Learned estimates of DFT results for possibly hypothetical materials (not calculations).

compound	space group	case	method	result
TaMo₁₅ intermetallic	Pm-3m, #221	(110) facet	ML-RPBE	adsorption energy of H by RPBE -0.6 eV
cadmium molybdenum nitride (Cd₄MoN₄)	I4/m, #87	(001) facet	an ML model of the study of adsorption in HSE06 (starting from r2SCAN's structures)	adsorption energy of F by HSE06 -0.6 eV
C₂CuO₆Sr	P-1, #2	(10-1) facet	ML-RPBE	adsorption energy of HCOO by RPBE 0.1 eV
cesium strontium bismuth phosphide (CsSr₂BiP)	I4mm, #107	(100) facet	ML-RPBE	adsorption energy of CO by RPBE -0.5 eV
Au₂SiTaTh	P4/nmm, #129	(001) facet	ML-RPBE	adsorption energy of CO by RPBE -0.7 eV
aluminum titanium carbide (AlTiC)	C2/m, #12	(001) facet	ML-BEEF-vdW, on RPBE's structures	adsorption energy of H by BEEF-vdW -0.4 eV
P₄SiTl₂Zn	Pc, #7	(010) facet	an ML model of the study of adsorption in HSE06 (starting from r2SCAN+rVV10's structures)	adsorption energy of H by HSE06 -0.1 eV
S₃SbY	P2₁/c, #14	(100) facet	an ML model of the study of adsorption in HSE06+D4 (starting from r2SCAN+rVV10's structures)	adsorption energy of S by HSE06+D4 0.4 eV
CuGa	P63/mmc	(0001) surface	ML-r2SCAN meta-GGA	adsorption energy of F by r2SCAN -0.9 eV
padmaite (BiPdSe)	-	(221) facet	an ML model of the study of adsorption in HSE06+D4 (starting from r2SCAN's structures)	adsorption energy of O by HSE06+D4 1.7 eV
Ga₅Mg₉Mn₂Pd₁₂Rh₂	P4mm, #99	(111) facet	ML-r2SCAN meta-GGA	adsorption energy of OH by r2SCAN -1.2 eV
Fe₂IrSc₉Sn₄Y₂	P2₁/c, #14	(100) facet	ML-RPBE	adsorption energy of CO by RPBE -2.0 eV
NiO₈P₂Ti	C2/m, #12	(100) facet	an ML model of the study of adsorption in HSE06+D4 (starting from r2SCAN's structures)	adsorption energy of OH by HSE06+D4 1.5 eV
W7Zn3O2	Cmmm	(010) surface	ML-RPBE	adsorption energy of N by RPBE 0.6 eV
Ge₃S₂Te	P3m1, #156	(11-20) facet	ML-r2SCAN meta-GGA	adsorption energy of F by r2SCAN -0.3 eV
Ta5NbSb2	I-43m	(111) surface	ML-r2SCAN meta-GGA	adsorption energy of H by r2SCAN -1.2 eV
hafnium tin arsenide (Hf₂SnAs)	P6₃/mmc, #194	(0001) facet	ML-RPBE	adsorption energy of N by RPBE -2.5 eV
strontium magnesium tin silicide (SrMg₂SnSi)	I4mm, #107	(001) facet	an ML model of the study of adsorption in HSE06+D4 (starting from r2SCAN's structures)	adsorption energy of Cl by HSE06+D4 -2.3 eV
Th2AgRhF2	Imm2	(130) surface	ML-BEEF-vdW, on RPBE's structures	adsorption energy of O by BEEF-vdW -2.3 eV
As₄Ca₂La₇N₃S	Immm, #71	(010) facet	ML-r2SCAN meta-GGA	adsorption energy of H by r2SCAN -0.5 eV
Hf2NbTl	P4/mmm	(113) surface	ML-r2SCAN meta-GGA	adsorption energy of OH by r2SCAN -2.5 eV
ZrAlCo2Ge4Mo6	P63mc	(10-10) surface	ML-RPBE	adsorption energy of CO by RPBE -1.8 eV
manganese chromium nickel nitride (MnCr₂Ni₂N₅)	Cmc2₁, #36	(100) facet	ML-RPBE	adsorption energy of CO by RPBE -1.0 eV
LaGa₃Co₂₃Bi₃ intermetallic	R3m, #160	(10-11) facet	ML-RPBE	adsorption energy of N by RPBE -0.3 eV